This document contains no calculations or measurements, only machine-learned estimates of what each named method would give. Some random noise has been added.

[ML-estimated HSE06] The pair stabilization energy (energy saved by combining two neutral defects into a neutral complex) for SiGe, ordered as zinc blende (the real alloy is random) with Ni at an interstitial site sitting right next to the Ge vacancy is 3.2 eV.
When an interface holding O at an areal density of 9.9 nm^-2 between Ti(0001) and bismite-type Bi2O3(-101) (remark: not checked against measurements) is treated with ML-estimated r2SCAN, the relaxed interfacial work of separation is about 3.2 J/m².
For Si (Fd-3m) containing Cu at a site normally held by Si and Au substituting for Si as nearest neighbours (remark: all defects neutral), the ML-estimated HSE06 defect-pair binding energy is about 1.0 eV.
The predicted attachment energy (one extra neutral interstitial joining a neutral cluster, positive if bound) for the defect in silicon made by adding an interstitial O atom to a vacancy decorated with one As on adjacent substitutional sites, using ML-estimated HSE06, is 2.24 eV.
For the Lu (hcp)/Si(110) heterointerface hosting interstitial Ta (remark: an idealized interface), the bulk-to-interface transfer energy (dopant energy at the best interface site minus that in the semiconductor) expected from ML-estimated r2SCAN is -3.6 eV.
System: a pair of adjacent defects in Si (Fd-3m) comprising the F_i defect and an extra vanadium atom between lattice sites; functional: ML-estimated HSE06; pair binding energy (neutral charge states, negative if unbound): about 0.8 eV.
We consider In(101) on ZrC(110) (rock salt structure) with a sheet density of 4.8e14 N atoms per cm² trapped beneath the film (remark: this method has passed no lab check, and failed one on pairs that react), for which the ML-estimated r2SCAN+rVV10 work of separation is 1.3 J/m².
If ML-estimated HSE06 is used for a single Ni atom replacing Zn with the Ba-on-Zn substitution as its nearest neighbour in ZnO, the resulting defect binding energy (pair and separate parts all uncharged, positive means bound) is 1.5 eV.
ML-estimated r2SCAN predicts the best-site segregation energy (interface minus semiconductor interior) for interstitial Na sitting between the Rh2Sb film and the Si(110) surface (remark: an idealized interface) to be about -1.52 eV.
Going by ML-estimated HSE06, the binding energy for the O vacancy in the first coordination shell of the Ga_Si substitutional defect in zircon, ZrSiO4 (remark: all defects neutral) should be 4.1 eV.
ML-estimated r2SCAN segregation energy (dopant energy at the best interface site minus that inside the semiconductor) for substitutional Ga at the plane of contact between TiGe2 and Ge(111) (remark: an idealized interface): -0.4 eV.
Applied to the 1NN complex of a vacant Al site with one Ba atom in place of a host Al atom in rhombohedral LaAlO3, ML-estimated HSE06 gives the defect binding energy (pair and separate parts all uncharged, positive means bound) as 1.39 eV.
ML-estimated HSE06 puts the neutral-interstitial binding energy for a cluster of one Se substituted next to a vacancy in Si with the Ni_i defect attached at about 3.44 eV.
Turning to the nearest-neighbour configuration of the Pd_i defect and a single Hf atom replacing Mo in MoS2 (P63/mmc) (remark: all defects neutral), the ML-estimated HSE06 pairwise binding energy amounts to 1.73 eV.
According to ML-estimated HSE06, the defect-pair binding energy for the Mo_Ga substitutional defect immediately neighbouring an interstitial Pt atom in In0.5Ga0.5As, with In and Ga in alternate (001) planes (the real alloy is mostly random) (remark: all defects neutral) equals about 1.3 eV.
